These calculated values have been blurred a little, so none is exact

monoclinic HfO2 (space group P21/c), Ba on Hf's site next to Zr on Hf's site | approximate HSE06 (remark: the host may rearrange around Ba_Hf–Zr_Hf(0); the host may rearrange around Ba_Hf(0)) | charge-conserving binding energy for Ba_Hf(0) + Zr_Hf(0) → Ba_Hf–Zr_Hf(0): 0.3 eV